At the ML-r2SCAN+U+rVV10 level, Sr2MnBr6 (P21/c) shows an electron effective mass of 4.5 m0.
According to ML-r2SCAN meta-GGA, monoclinic Ba₂Si₂AuF₁₄ (Cm) has an electron effective mass of 25.3 m0.
According to ML-r2SCAN meta-GGA, Cs12PdIr3F28 (Immm) has an electron effective mass of 24.1 m0.
At the ML-r2SCAN meta-GGA level, monoclinic K₂B₂S₃O₁₀ (Pm) shows an electron effective mass of 5.9 m0.
According to ML-HSE06 with spin-orbit coupling where it matters, orthorhombic MgRhIrS₄ (Imma) has an electron effective mass of 0.49 m0.
According to ML-r2SCAN meta-GGA, AgAuSc2O4 (Pmmn) has an electron effective mass of 0.84 m0.
At the ML-r2SCAN+rVV10 level, triclinic Sn(VF₆)F (P1) shows an electron effective mass of 13.3 m0.
According to ML-r2SCAN+rVV10, monoclinic BaSn₂S₃ (Pm) has an electron effective mass of 0.39 m0.
According to ML-r2SCAN meta-GGA, trigonal Sr₂Ge₃O₈ (P-3) has an electron effective mass of 0.41 m0.
According to ML-r2SCAN+rVV10, monoclinic Cs₅H₃I₂ (C2/m) has an electron effective mass of 0.70 m0.
At the ML-r2SCAN+rVV10 level, orthorhombic Rb₂BaCdP₂ (Ibam) shows an electron effective mass of 0.239 m0.
At the ML-r2SCAN+rVV10 level, triclinic AlCd₄P₆ (P1) shows an electron effective mass of 0.49 m0.
According to ML-r2SCAN+rVV10, monoclinic Be₄Zn₄Se₅S₃ (P2₁/c) has an electron effective mass of 0.36 m0.
According to ML-r2SCAN+rVV10, monoclinic TiH₃F (P2₁/c) has an electron effective mass of 2.32 m0.
At the ML-r2SCAN meta-GGA level, hexagonal Mg₃CoN₃ (P6₃/mmc) shows an electron effective mass of 3.1 m0.
According to ML-r2SCAN meta-GGA, orthorhombic LiSnON (Pmmn) has an electron effective mass of 0.29 m0.
At the ML-r2SCAN+U level, monoclinic In₂TiF₈ (C2/m) shows an electron effective mass of 2.12 m0.
According to ML-r2SCAN+rVV10, monoclinic RbTlSiSeS₂ (C2/m) has an electron effective mass of 0.99 m0.
According to ML-r2SCAN meta-GGA, rhombohedral Rb₃TeO₃Cl₃ (R3) has an electron effective mass of 0.93 m0.
According to ML-r2SCAN meta-GGA, orthorhombic RbSrBO₃ (Immm) has an electron effective mass of 0.52 m0.
According to ML-r2SCAN+U+rVV10, triclinic Co₂Cu₂PbCl₈ (P-1) has an electron effective mass of 13.3 m0.
At the ML-r2SCAN+U level, orthorhombic RbCuNiF₅ (Imma) shows an electron effective mass of 7.3 m0.
According to ML-r2SCAN meta-GGA, ZrZnGa2Ag2S7 (Cc) has an electron effective mass of 1.03 m0.
At the ML-r2SCAN+rVV10 level, monoclinic K₆I₅Br (C2/m) shows an electron effective mass of 0.35 m0.
At the ML-HSE06 with spin-orbit coupling where it matters level, monoclinic Sc₂Fe₄O₉ (C2/m) (carriers: electrons) shows an electron effective mass of 8.2 m0.
At the ML-r2SCAN+rVV10 level, triclinic C₉H₁₆B₁₀P₂ (P-1) shows an electron effective mass of 6.8 m0.
At the ML-r2SCAN+U level, rhombohedral TmAl(BO₃)₂ (R-3) shows an electron effective mass of 1.50 m0.
At the ML-r2SCAN+rVV10 level, orthorhombic Ba₂CaAs₂ (Cmc2₁) shows an electron effective mass of 0.50 m0.
At the ML-r2SCAN meta-GGA level, cubic SrAl₂O₄ (strontium aluminate) (Fd-3m) shows an electron effective mass of 0.40 m0.
At the ML-r2SCAN meta-GGA level, Sr2P3Ir2PdO15 (Pnma) shows an electron effective mass of 7.9 m0.
At the ML-HSE06 with spin-orbit coupling where it matters, over all directions level, orthorhombic Sr₂Ta₂O₇ (strontium pyrotantalate) (Cmcm) shows an electron effective mass of 0.84 m0.
According to ML-r2SCAN meta-GGA, K4Hf15Cr3H9O34 (Cm) has an electron effective mass of 14.0 m0.